Estimates for ideal, clean interfaces

surrogate r2SCAN+rVV10 gives Pbca HfO2(011) on P2/c YTaO4(001) a work of separation of 1.88 J/m².

surrogate r2SCAN+rVV10 gives a V₃Sn (110)/Ta₃B₂ (100) stack a work of separation of 6.17 J/m².

surrogate r2SCAN+rVV10 predicts that a TaSi₂ (0001)/FeP₂ (101) stack (remark: this method failed a lab check: work of separation) has a work of separation of 3.36 J/m².

surrogate r2SCAN+rVV10 gives an ε-GaSe (0001)/PbSe (111) stack a work of separation of 0.2 J/m².

surrogate r2SCAN+rVV10 gives R-3m LiPb(01-12) on I4/m Nb5Te4(100) a work of separation of 0.41 J/m².

surrogate r2SCAN+rVV10 predicts that Os(0001) on Mo-ended SrMoO3(001) (cubic perovskite structure) (remark: this method has passed no lab check, and failed one on pairs that react) has a work of separation of 2.93 J/m².

surrogate r2SCAN+rVV10 gives a film of Sb (0001) on Al-terminated Ti₂AlC (0001) (211 MAX structure) (remark: this method has passed no lab check, and failed one on pairs that react) a work of separation of 0.82 J/m².

surrogate r2SCAN+rVV10 gives a Ni₂Ge (101)/hexagonal BN (0001) stack (remark: this method failed a lab check: work of separation) a work of separation of 0.36 J/m².

surrogate r2SCAN+rVV10 predicts that a VB (111)/RuAl (100) stack has a work of separation of 5.9 J/m².

surrogate r2SCAN+rVV10 predicts that an Al (110)/Ru₅Si₃ (110) stack has a work of separation of 4.27 J/m².

surrogate r2SCAN+rVV10 predicts that Os(0001) on N-ended Ta2N(−12−11) (ε-Fe2N structure) (remark: this method has passed no lab check, and failed one on pairs that react) has a work of separation of 4.45 J/m².

surrogate r2SCAN+rVV10 predicts that a CaSe (100)/BaH₂ (001) stack has a work of separation of 0.51 J/m².

surrogate r2SCAN+rVV10 predicts that a LaP (100)/InOF (101) stack has a work of separation of 1.09 J/m².

surrogate r2SCAN+rVV10 gives a TiSi (110)/Ca₂Ge (011) stack (remark: this method failed a lab check: work of separation) a work of separation of 1.67 J/m².

surrogate r2SCAN+rVV10 predicts that a film of K (110) on TiO₂ (110) (brookite structure) (remark: this method failed a lab check: a work of adhesion's change between two substrates) has a work of separation of 1.26 J/m².

surrogate r2SCAN+rVV10 predicts that a HfMo₂ (111)/TaB₂ (10-12) stack has a work of separation of 4.71 J/m².

surrogate r2SCAN+rVV10 gives a TaSb₂ (10-1)/LaMg₃ (111) stack a work of separation of 2.2 J/m².

surrogate r2SCAN+rVV10 predicts that a LuIr₂ (100)/CuAu (001) stack has a work of separation of 3.98 J/m².

surrogate r2SCAN+rVV10 predicts that Fm-3m Cu(110) on I-42d ZnSnSb2(110) (remark: this method failed a lab check: work of separation) has a work of separation of 2.14 J/m².

surrogate r2SCAN+rVV10 predicts that a Ni₂Ge (001)/tetragonal MoO₂ (101) stack has a work of separation of 2.34 J/m².

surrogate r2SCAN+rVV10 predicts that a bcc W (110)/Hf₂Te (001) stack has a work of separation of 2.49 J/m².

surrogate r2SCAN+rVV10 gives a NbGa₃ (001)/LiF (100) stack (remark: this method failed a lab check: work of separation) a work of separation of 0.75 J/m².

surrogate r2SCAN+rVV10 predicts that a NdHg (110)/Co₂AlSi₂ (0001) stack has a work of separation of 2.47 J/m².

surrogate r2SCAN+rVV10 gives a Ni (100)/Ta (110) stack a work of separation of 5.23 J/m².